A fitted model's guesses for materials that may not exist (not calculations).

compound, symmetry, case, method, result
barium zinc germanide (Ba2ZnGe2), C2/m, (11-2) surface, ML-r2SCAN meta-GGA, surface energy γ 0.6 J m⁻²
LaSc3Zn3Ga3 intermetallic, Pm, -, ML-r2SCAN meta-GGA, predicted band-gap energy 0.0 eV